Calculated results with some random noise added

formula; system; method; remark; stabilization energy of the pair in In_Hf(0) + Si_Hf(+1) → In_Hf–Si_Hf(+1) [eV]
monoclinic HfO2; complex of an In_Hf substitution and Si substituting for Hf; approximate HSE06; the host may rearrange around In_Hf–Si_Hf(+1); 0.61